Ba2AlSc9 (R-3m)
functional: ML-r2SCAN meta-GGA
bulk modulus B: 39.1 GPa

Y<sub>3</sub>Hf<sub>4</sub>Ti<sub>12</sub>N<sub>18</sub> (P6<sub>3</sub>mc, no. 186)
functional: ML-r2SCAN meta-GGA
bulk modulus B: 249 GPa

Sr2MgSb2 (Ibam)
functional: ML-r2SCAN+rVV10
bulk modulus B: 37.2 GPa

Ca<sub>14</sub>Be<sub>4</sub>Hf<sub>12</sub>O<sub>35</sub> (F23, no. 196)
functional: ML-r2SCAN meta-GGA
bulk modulus B: 141 GPa